- Ba2PrRuPb5O12 (P1): ML-r2SCAN distance to the next conduction band of its spin 0.27 eV
- HfAsSe (P4/nmm): ML-r2SCAN elastic constant (C33) 182 GPa
- MgHfPd2Zn2 (P-3m1): ML-r2SCAN sunlight absorbed by an opaque piece 34.6 %
- SnIBr (Cmc2_1): ML-r2SCAN+rVV10 universal anisotropy index 1.59
- Ba2CaV2Si9N18 (P-1): ML-r2SCAN predicted least direct gap 1.17 eV
- HfScNi (Imma): ML-r2SCAN lowest plasmon 15.2 eV
- Rb2Ca3Cl8 (C2/m): ML-HSE06 predicted band gap with spin-orbit coupling 6.75 eV
- TaSb2 (C2/m): ML-r2SCAN universal anisotropy index 0.36
- Ti4InBa2 (R-3m): ML-r2SCAN reflectance (650 nm) 51.8 %
- MoN(10-10) deposited on Sb2TeSe2(0001): ML-r2SCAN+rVV10 shortest distance across 2.67 Å
- C6H18B10O2 (P-1): ML-r2SCAN+rVV10 shifted to the HSE06 gap birefringence at long wavelengths 0.123
- Y2Cu3Au3 (P3m1): ML-r2SCAN elastic constant (C44) 27.2 GPa